HfSnO4 (Cmmm), neutral O vacancy, O-rich
functional: ML-r²SCAN
formation energy: 4.96 eV

orthorhombic GaSi7Ni8Pd7Au (Pnma), neutral Va(Pd), Pd-rich
functional: ML-r²SCAN
formation energy: 1.17 eV

rhombohedral SrYO3 (R-3), neutral Va(Y), Y-rich
functional: ML-r²SCAN
formation energy: 13.38 eV

triclinic RaSi7P10 (P1), neutral Va(Ra), Ra-rich
functional: ML-r2SCAN+rVV10
formation energy: 5.51 eV